{"formula": "ordered Ba1.5Sr1.5Au2Al2O5", "sg": "R3", "case": "temperature: 300", "xc": "ML-r²SCAN", "r2SCAN-BTE orientationally averaged lattice thermal conductivity at 300 K in the isotopically pure limit [W m-1 K-1]": 0.8}
{"formula": "PrAsS4", "sg": "I41/acd", "case": "at 300 K", "xc": "ML-r²SCAN", "isotopically pure κph [W m-1 K-1]": 1.8}
{"formula": "CuSSb4", "sg": "Pnma", "xc": "ML-r²SCAN", "r2SCAN-BTE orientationally averaged lattice thermal conductivity at 300 K in the isotopically pure limit [W m-1 K-1]": 1.7}
{"formula": "KNp3O9", "sg": "P63/mmc", "case": "at 300 K", "xc": "ML-r2SCAN+U", "isotopically pure κph [W m-1 K-1]": 3.1}
{"formula": "Al4SnO8", "sg": "C2/m", "xc": "ML-r²SCAN", "r2SCAN-BTE orientationally averaged lattice thermal conductivity at 300 K in the isotopically pure limit [W m-1 K-1]": 22}
{"formula": "Ti2Ge4Te9", "sg": "P-1", "case": "at 300 K", "xc": "ML-r2SCAN+rVV10", "isotopically pure κph [W m-1 K-1]": 1.6}
{"formula": "NaNi2CoO4", "sg": "P2/m", "case": "at 300 K", "xc": "ML-r2SCAN+U", "isotopically pure κph [W m-1 K-1]": 26}
{"formula": "AgAlZrS4", "sg": "R-3m", "case": "at 300 K", "xc": "ML-r2SCAN+rVV10", "isotopically pure κph [W m-1 K-1]": 1.8}